Estimates for ideal, clean interfaces

{"compound": "P4/nmm Bi2OS2(001) on R-3m NaYS2(10-14)", "method": "estimated r²SCAN+rVV10", "work of separation (WoS) [J/m²]": 0.84}
{"compound": "Fd-3m TiW(111) [bcc (111)] on P3112 V6C5(0001)", "method": "estimated r²SCAN+rVV10", "work of separation (WoS) [J/m²]": 5.11}